| crystal | symmetry | case | theory | lattice contribution to the thermal conductivity at room temperature (directional average, single isotope per element, r2SCAN + BTE) [W m-1 K-1] |
|---|---|---|---|---|
| cesium lithium niobium sulfide (Cs2LiNbS4) | Fddd | temperature: 300 | ML-r2SCAN+rVV10 | 0.52 |